At the ML-r2SCAN+rVV10 level, Ba2HgThS5 [Cmc21] shows a CBM effective mass of 0.43 m_0.

At the ML-r²SCAN level, Tm4Ge2O7Se3 [I41/amd] shows a CBM effective mass of 0.66 m_0.

At the ML-r2SCAN+U level, Au2V2O7 [C2/c] shows a CBM effective mass of 2.11 m_0.

According to ML-r²SCAN, Mg2Ga4Si5O18 [Cccm] has a CBM effective mass of 0.48 m_0.

At the ML-r²SCAN level, Ti2(PO4)2(SO4) [Cc] shows a CBM effective mass of 12.2 m_0.

At the ML-r2SCAN+U level, FrAlInF6 [Imma] shows a CBM effective mass of 2.02 m_0.

According to ML-r2SCAN+U, Ca2La3Y3Cr2O14 [P21/c] has a CBM effective mass of 4.8 m_0.

According to ML-r2SCAN+U, BaCaCoWO6 [P-1] has a CBM effective mass of 3.0 m_0.

At the ML-r2SCAN+U level, SmMg2Fe8Cu3Ir4O22 [P-1] shows a CBM effective mass of 7.2 m_0.

At the ML-r2SCAN+rVV10 level, C8H16Cl2N2ORuS [P-1] shows a CBM effective mass of 9.2 m_0.

According to ML-r2SCAN, without spin-orbit coupling, over all directions, La3Ge6N11 [P4bm] has a CBM effective mass of 1.31 m_0.

According to ML-r2SCAN+U, UB4O8 [C2/c] has a CBM effective mass of 14.1 m_0.